ML-r2SCAN+rVV10 predicts that Pb(110)/InSe monolayer has an unrelaxed W_sep of 0.35 J/m².